Estimates, from a fitted model

For each compound: ML-estimated a lattice parameter [nm]; ML-estimated enthalpy of formation [eV per atom]
P2PbS2 (space group P42/mnm, tetragonal): 0.724 -0.36
Cr2PdV (space group Fm-3m, cubic): 0.5070 -0.07
Nb20.4Ru5.529Fe0.171Ge3.9 (space group P42/mnm, tetragonal): 0.708 -0.33
Be4.94Cl0.06Pt (space group F-43m): 0.6198 -0.46
CePt2Zn3 (space group P6/mmm, hexagonal): 0.5136 -0.72
Sc0.42Hf0.58Al3 (space group Pm-3m, cubic): 0.4107 -0.45
BaOs0.06Ru1.94As2 (space group I4/mmm, tetragonal): 0.4152 -0.70
CeRu4P4 (space group I41/acd): 0.819 -0.9